Throughout this document, values are a machine-learned model's estimates of what the named functional would produce, not calculations or measurements. Some random noise has been added.

The table lists the ML-r2SCAN separation energy per unit area (after relaxation, impurity kept on the side that minimizes the energy) for chromium (110) deposited over B at a dose of 8.6e14 cm^-2 on N-ended tantalum nitride (11-21) (ε-TaN type) (remark: not checked against measurements) as about 3.2 J m⁻².
For palladium at the silicon position paired with niobium at an interstitial site in sinoite (disilicon dinitride oxide), we find the ML-HSE06 E_bind for neutral pair from neutral constituents (energy cost of separating the pair) to be about 7.1 eV.
Going by ML-r2SCAN, the segregation energy (minimum dopant energy over interface sites minus its energy within the semiconductor) for the Ni_i defect at the interface of silicon (100) with an overlayer of lanthanum (fcc) (remark: an idealized interface) should be -1.37 eV.
We report the ML-HSE06 pairing energy for neutral pair from neutral constituents (> 0 is attractive) for a pair made of an interstitial O atom and an interstitial N atom in 4H-silicon carbide as 2.12 eV.
Here the energy of segregation (dopant at the optimal interface site minus dopant in the semiconductor) for Be substituting for Si at the plane of contact between nickel monophosphide (relaxed from COD 1537574) and silicon (110) (remark: an idealized interface) is given by ML-r2SCAN as about -2.2 eV.
Applied to a Ta–As defect pair (Ta_Ge–As_Ge) in germanium, ML-HSE06 gives the Eb (neutral defects, isolated defects minus complex) as 0.96 eV.
With ML-HSE06, the E_bind (energy cost of separating the pair) for neutral pair from neutral constituents for the As–C complex (As(O)–C(O)) in sinoite (Si2N2O) is about 1.67 eV.
